Machine-learning estimates, not calculations

crystal; functional; remark; work of separation per unit area [J/m²]
hexagonal Dy(10-11)/hexagonal NbN(10-10) stack; surrogate r²SCAN+rVV10; -; 3.41
rhombohedral Ti5Al2C3(0001)/trigonal La2O3(0001) stack; surrogate r²SCAN+rVV10; this method failed a lab check: work of separation; 2.17